Approximate values: calculated results with some random noise added.

Next is an aluminum substitutional on zirconium complexed with an aluminum substitutional on hafnium in ordered Hf0.5Zr0.5O2 (Pc, an ordered alloy) (remark: the host may rearrange around Al_Hf–Al_Zr(0)), where approximate HSE06 puts the pair binding energy (> 0 is attractive) for neutral pair from neutral constituents at 1.08 eV.
Method: approximate HSE06; property: pair binding energy (> 0 is attractive) for neutral pair from neutral constituents; structure: the oxygen vacancy complexed with an yttrium substitutional on zirconium in ordered Hf0.5Zr0.5O2 (Pc, an ordered alloy); value: 3.44 eV.
We report the approximate HSE06 pair binding energy (> 0 is attractive) for neutral pair from neutral constituents for B on Si's site next to Si on N's site in β-Si3N4 (P63/m) (remark: B_Si–Si_N(0) can rearrange into a lower defect; B_Si–Si_N can rearrange into a lower defect) as about 3.75 eV.
In the case of a manganese substitutional on gallium complexed with an indium substitutional on gallium in gallium nitride (GaN), the pair binding energy (> 0 is attractive) for neutral pair from neutral constituents from approximate HSE06 is 0.02 eV.
In approximate HSE06, the pair binding energy (> 0 is attractive) for neutral pair from neutral constituents associated with Sn on Si's site next to Te on Si's site in diamond cubic Si (Fd-3m) is about 0.32 eV.
The predicted pair binding energy (> 0 is attractive) for neutral pair from neutral constituents for a zirconium substitutional on hafnium complexed with an yttrium substitutional on hafnium in baddeleyite-type hafnium oxide, using approximate HSE06, is about -0.2 eV.
The approximate HSE06 pair binding energy (> 0 is attractive) for neutral pair from neutral constituents for an oxygen divacancy in cubic indium oxide is about 0.8 eV.
